These calculated values have been blurred a little, so none is exact

Compound, Symmetry, Case, Method, Remark, Result
monoclinic HfO₂, -, Ti–S defect pair (Ti_Hf–S_O), approximate HSE06, -, "pair binding energy ((S_O-Ti_Hf)′′ from S_O× + Ti_Hf′′, > 0 is attractive) 0.74 eV"
HfO₄Si, No. 141, B–Al defect pair (B_Si–Al_Si), approximate HSE06, Al_Si–B_Si can rearrange into a lower defect, ε(2-/-) − Ev 1.35 eV
CaF2, Fm-3m, "Ga migration by the vacancy mechanism, fluorite-type, on Ca's site, paired with a vacancy of Ca, charge -1", approximate HSE06, -, migration barrier in all three dimensions 1.71 eV
zinc-blende GaAs, F-43m, In on Ga's site next to Sn on Ga's site, approximate HSE06, -, "pair binding energy ((In_Ga-Sn_Ga)• from In_Ga× + Sn_Ga•, > 0 is attractive) -0.35 eV"
α-quartz GeO₂, No. 152, Si–N defect pair (Si_Ge–N_O), approximate HSE06, the host may rearrange around N_O–Si_Ge(+2); the host may rearrange around N_O(+2), "pair binding energy (Fermi level at the host's own trapped hole's level, > 0 is attractive) 0.23 eV"
InGaZnO₄ (indium gallium zinc oxide), No. 10, "W–Mg defect pair (W_In–Mg_Zn), chemically ordered alloy", approximate HSE06, -, ε(+/2+) − Ev 2.53 eV
4H-CSi, -, N–B defect pair (N_C–B_Si), approximate HSE06, -, "pair binding energy (neutral pair from neutral constituents, > 0 is attractive) 3.95 eV"
garnet Al₅O₁₂Y₃, -, "interstitial N (Nᵢ) diffusion, q = +3", approximate r2SCAN, -, migration barrier in all three dimensions 0.84 eV
α-Al2O3, R-3c, C on Al's site next to Zr on Al's site, approximate HSE06, C_Al–Zr_Al(0) has rearranged away from the named sites; C_Al–Zr_Al(-2) has rearranged away from the named sites; the host may rearrange around C_Al–Zr_Al(-2), ε(2-/0) − Ev 6.27 eV
cubic diamond (C), -, P–N defect pair (P_C–N_C), approximate HSE06, -, ε(0/+) − Ev 3.23 eV
BN, No. 216, vacancy–Mg defect pair (V_B–Mg_B), approximate HSE06, Mg_B–v_B(-4) may not be converged; Mg_B–v_B can rearrange into a lower defect, ε(4-/3-) − Ev 5.25 eV
Ge-I, -, Al–Al defect pair (Al_Ge–Al_Ge), approximate HSE06, -, ε(2-/-) − Ev 0.03 eV